Calculated results with some random noise added

1. HfO2 [Pca21], nearest-neighbour pair of one F atom in place of a host O atom and C substituting for O: approximate HSE06 binding energy for C_O(0) + F_O(+1) → C_O–F_O(+1) -0.01 eV
2. monoclinic ZrO2, nearest-neighbor pair of titanium on the zirconium site and substitutional magnesium on the zirconium sublattice: approximate HSE06 neutral binding energy -0.01 eV